Learned estimates of DFT results for real and hypothetical materials (not calculations)

1. F13K5Pb2 (C2/m, No. 12): ML-r2SCAN electron band mass 1.17 m_e